| compound | space group | method | DFT+SOC formation energy [eV per atom] |
|---|---|---|---|
| Y2ZnCu9 | P63/mmc | ML-DFT-r2SCAN | -0.21 |
| K2HfW3O12 | C2 | ML-DFT-r2SCAN | -2.62 |
| IrIn2Mg4La | Cm | ML-DFT-r2SCAN | -0.38 |
| VHf4SiTeO | P6_3/mmc | ML-DFT-r2SCAN | -1.06 |
| Ir5Zr3 | Cmmm | ML-DFT-r2SCAN | -0.88 |
| Pt5Rh4Hf4 | I4/m | ML-DFT-r2SCAN | -1.00 |
| IrFeTe4 | C2/m | ML-r2SCAN+rVV10 | -0.17 |
| Au2Rh3Pd4Sn8Al3 | Cm | ML-DFT-r2SCAN | -0.45 |
| BiAg2CsCl6 | P3m1 | ML-r2SCAN+rVV10 | -1.20 |
| Zr6Hg2C5 | R-3m | ML-DFT-r2SCAN | -0.84 |
| Sn5Ca3 | Cmcm | ML-DFT-r2SCAN | -0.56 |
| Na6IBr5 | C2/m | ML-r2SCAN+rVV10 | -1.77 |
| Zn3HfSc2 | P-3m1 | ML-DFT-r2SCAN | -0.33 |
| Pd8Si2Sb | C2/m | ML-DFT-r2SCAN | -0.53 |
| AgF4 | P1 | ML-DFT-r2SCAN | -0.98 |
| PtCa5Ge2 | I4/mcm | ML-DFT-r2SCAN | -0.71 |
| Ta3Ho4Li3Ge8 | I222 | ML-DFT-r2SCAN | -0.63 |
| SnAg3In4Zn22Al2 | Pmmm | ML-DFT-r2SCAN | 0.03 |
| Mo3Ni2O11 | P-1 | ML-r2SCAN+U | -1.84 |
| Rb2BiBr5 | Pnma | ML-r2SCAN+rVV10 | -1.42 |
| RbH2ICl8 | P-1 | ML-r2SCAN+rVV10 | -0.78 |
| GaZn3Ti4Y2 | P-4m2 | ML-DFT-r2SCAN | -0.27 |
| Zr2Ta6B3P6Se8 | R-3m | ML-r2SCAN+rVV10 | -1.00 |
| InPd8Sb2 | C2/m | ML-DFT-r2SCAN | -0.42 |